* tetragonal NbP(001) on monoclinic SrBiO3(010): ML-r2SCAN+rVV10 with HSE06 band edges (remark: this method failed a lab check) φBn -0.08 eV
* cubic HoRh(110) on orthorhombic AlGaN2(010) [wurtzite (10-10)], lattice match 2: ML-r2SCAN+rVV10 with HSE06 band edges (remark: this method failed a lab check; 4f levels left out) φBn 1.93 eV